{"formula": "Cs2 Mg3 O4", "sg": "C2/c", "xc": "ML-DFT (r2SCAN)", "electron band mass [mₑ]": 0.38}
{"formula": "Ag2 Li1 O4 Ta1", "sg": "P-1", "xc": "ML-DFT (r2SCAN)", "electron band mass [mₑ]": 0.73}
{"formula": "F1 La1 Po1", "sg": "P63/mmc", "xc": "ML-DFT (r2SCAN)", "electron band mass [mₑ]": 0.35}
{"formula": "Cu1 Lu1 O1 S1", "sg": "I41", "xc": "ML-r2SCAN+rVV10, without spin-orbit coupling, over all directions", "electron band mass [mₑ]": 0.35}
{"formula": "Pt1 S1 Si1", "sg": "P43", "xc": "ML-DFT (r2SCAN)", "electron band mass [mₑ]": 0.36}
{"formula": "AgMnPaS4", "sg": "Imma", "xc": "ML-DFT (r2SCAN)", "electron band mass [mₑ]": 4.2}
{"formula": "Ge1 La1 Te3", "sg": "R-3", "xc": "ML-r2SCAN+rVV10", "electron band mass [mₑ]": 0.55}
{"formula": "As1 La1 Te1", "sg": "P21/c", "xc": "ML-r2SCAN+rVV10", "electron band mass [mₑ]": 0.30}
{"formula": "At1 Cs1 O8 V2", "sg": "C2/m", "xc": "ML-DFT (r2SCAN)", "electron band mass [mₑ]": 1.90}
{"formula": "H20 N5 O4 P5", "sg": "I-4", "xc": "ML-r2SCAN+rVV10", "electron band mass [mₑ]": 1.07}
{"formula": "Ga1 O3 Yb1", "sg": "P63cm", "xc": "ML-r2SCAN, without spin-orbit coupling, over all directions", "electron band mass [mₑ]": 30}
{"formula": "Ba1 C2 S5", "sg": "R3", "xc": "ML-r2SCAN+rVV10", "electron band mass [mₑ]": 2.08}